{"compound": "Li₂SiO₃(100) (lithium metasilicate type)–Rh(111) interface", "method": "ML-r2SCAN+rVV10 with HSE06 band edges", "Schottky barrier to the conduction band [eV]": 3.65}